Learned estimates of DFT results for materials that may not exist

ML-r2SCAN with HSE06 band edges gives Nb incorporated on the Cu sublattice (Nb_{Cu}) in Cu2AlBS4 (I-4, tetragonal) (remark: further charges may be stable) an acceptor ionization energy (0/-) of 2.34 eV.